Properties predicted by machine learning for materials that may not exist

The (201) surface of VFe2C2 (space group Cmcm) was studied in ML-r2SCAN meta-GGA, where its tensile surface stress τ averaged over in-plane directions equals 2.87 N/m.

Within ML-r2SCAN meta-GGA, a BaMg₂V₂O₈(100) slab (space group I4₁/acd, tetragonal) is found to have a tensile surface stress τ averaged over in-plane directions of 0.44 N/m.

a Tb₃PuNi₃PdS₂(100) slab (space group P4/mbm, tetragonal) was studied in ML-r2SCAN meta-GGA, where its tensile surface stress τ averaged over in-plane directions equals 0.71 N/m.

Within ML-r2SCAN meta-GGA, an Y₆Ni₂Sb(001) slab (space group Immm, orthorhombic) is found to have a tensile surface stress τ averaged over in-plane directions of 0.37 N/m.

The (100) surface of TiRu2O6 (space group P42/mnm) was studied in ML-r2SCAN meta-GGA, where its tensile surface stress τ averaged over in-plane directions equals 0.51 N/m.

a PrDyO₃(001) slab (space group Pnma, orthorhombic) was studied in ML-r2SCAN meta-GGA, where its tensile surface stress τ averaged over in-plane directions equals 2.00 N/m.

Within ML-r²SCAN+rVV10, a Cd₂Sn₂N₃P(100) slab (space group C2, monoclinic) is found to have a tensile surface stress τ averaged over in-plane directions of 0.69 N/m.

The (103) surface of Na7O2I3 (space group I4/mmm) was studied in ML-r2SCAN meta-GGA, where its tensile surface stress τ averaged over in-plane directions equals 0.09 N/m.